# Approximate values from a learned model

Sr2Cr2W2NO10 (space group P4/mmm) by ML-r²SCAN+U => electronic density of states at the Fermi level N(EF) 0.113 per eV per atom
Bi8Pt3Y4 (space group #115) by ML-r²SCAN+rVV10 => first (lowest) plasmon energy 14.2 eV
Ca5O8Y2 (space group #12) by ML-PBE0 => calculated density 3.90 g/cm3
In0.875Al0.125As0.9375P0.0625/CdS0.75Te0.25 interface, strained to GaAs (001) by ML-HSE06 + SOC => estimated energy gap of CdS0.75Te0.25 1.32 eV
Fr2Rb2NaSnMoO3F9 (space group R3m) by ML-r2SCAN => Young's modulus E 38.1 GPa
Al7FePd2 (space group #128) by ML-r2SCAN => 633 nm reflectance 52.6 %
Na2Cu2Bi12O21 (space group C2/c) by ML-r2SCAN => energy of the next same-spin conduction band above the lowest conduction band 0.00 eV
Ga5GeHf4 (space group #8) by ML-r2SCAN => longitudinal sound velocity 4.59 km s⁻¹
Cu2GeSe4Sr (space group #15) by ML-r²SCAN shifted to the HSE06 gap => estimated onset energy in excess of the band gap Eg 0.113 eV
Ga6PdW9 (space group #121) by ML-r2SCAN => interband ε2 at 5 eV 13.2
TiRh2Ga2 (space group P-3m1) by ML-r2SCAN => interband ε2 at 2 eV 19.7
C3Mn6Sb2Tc3 (space group #160) by ML-r2SCAN => calculated density 8.10 g/cm3